Estimated by a model fitted to DFT

Crystal  Space group  System  Method  Result
m-ZrO2  -  Zr-site Ca adjacent to Zr-site Mg  ML-predicted HSE06 hybrid DFT  pairing energy for Ca_Zr^{-2} + Mg_Zr^{-2} -> (Ca_Zr–Mg_Zr)^{-4} (positive means attraction) -0.58 eV
3C-SiC  -  C-site Cl adjacent to Si-site O  surrogate HSE06 hybrid DFT  pairing energy for Cl_C^{+1} + O_Si^{0} + e⁻ -> (Cl_C–O_Si)^{0} (positive means attraction) 2.9 eV
HfO2  Pca21  Al on Hf's site next to interstitial N  ML-estimated HSE06 hybrid DFT  pairing energy for Fermi level at the host's own trapped hole's level (positive means attraction) 1.3 eV
beta-Ga2O3  -  O-on-Ga antisite adjacent to the O vacancy  ML-estimated HSE06 hybrid DFT  pairing energy for O_Ga^{-1} + V_O^{+2} -> (O_Ga–V_O)^{+1} (positive means attraction) 2.83 eV
wurtzite AlN  P6_3mc, hexagonal  N-site As adjacent to Al-site Li  ML-estimated HSE06 hybrid DFT  pairing energy for As_N^{0} + Li_Al^{-1} -> (As_N–Li_Al)^{-1} (positive means attraction) 1.8 eV
sapphire (Al2O3)  -  O-site Cl adjacent to interstitial C  surrogate HSE06 hybrid DFT  pairing energy for neutral pair from neutral constituents (positive means attraction) 3.85 eV
monoclinic InGaZnO4  P2/m, monoclinic  In-site Re adjacent to interstitial Na, ordered alloy structure  ML-predicted HSE06 hybrid DFT  pairing energy for Re_In^{+2} + Na_i^{+1} -> (Re_In–Na_i)^{+3} (positive means attraction) -0.58 eV